Surrogate-model predictions

[estimated HSE06] wurtzite GaN in P63mc, Fe on Ga's site next to Mo on Ga's site: stabilization energy of the pair in Fe_Ga(0) + Mo_Ga(+3) → Fe_Ga–Mo_Ga(+3) = -0.05 eV
[estimated HSE06] rhombohedral LaAlO3, P on La's site next to interstitial Cr (remark: shallow levels aren't counted): +4/+3 level below the conduction band minimum = 2.88 eV
[ML-HSE06] 4H-SiC in P63mc, Pt substituting for C next to a Si vacancy: association energy for Pt_C(-1) + v_Si(-1) → Pt_C–v_Si(-2) = 5.24 eV
[estimated HSE06] cubic BAs in F-43m, Cl_As-Sn_B pair: binding energy for all-neutral constituents = 1.14 eV